Calculated results with some random noise added

{"compound": "monoclinic hafnia", "system": "complex formed by Sr substituting for Hf and C substituting for O", "method": "approximate hybrid DFT (HSE06)", "(2−/3−) level relative to the valence band maximum [eV]": 4.21}
{"compound": "hexagonal lanthana", "space_group": "P-3m1", "system": "complex formed by an interstitial H atom and Ge substituting for La", "method": "approximate hybrid DFT (HSE06)", "remark": "some electrons of Ge_La–H_i(-3) may be the host's own; the host may rearrange around Ge_La–H_i(-3)", "pair binding energy (energy released on pairing) for n-type limit, EF = Ec [eV]": -1.53}
{"compound": "InGaAs2", "space_group": "P-4m2", "system": "Zn interstitial migration, ordered zinc-blende, 2+ charge state", "method": "approximate hybrid DFT (HSE06)", "(0 0 1) in-plane migration barrier [eV]": 0.87}
{"compound": "alpha-Al2O3", "space_group": "R-3c", "system": "Ga on Al's site next to interstitial H", "method": "approximate hybrid DFT (HSE06)", "pair binding energy (energy released on pairing) for EF = Ev + Eg/2 [eV]": 0.41}
{"compound": "alpha-quartz silica", "system": "complex formed by N substituting for O and C substituting for O", "method": "approximate hybrid DFT (HSE06)", "(+/0) level's depth below the conduction band minimum [eV]": 4.46}
{"compound": "β-silicon nitride", "system": "complex formed by Ti substituting for Si and P substituting for Si", "method": "approximate hybrid DFT (HSE06)", "remark": "some electrons of P_Si–Ti_Si(-3) may be the host's own", "pair binding energy (energy released on pairing) for P_{Si}^2- + Ti_{Si}^- → (P_{Si}-Ti_{Si})^3- [eV]": -0.25}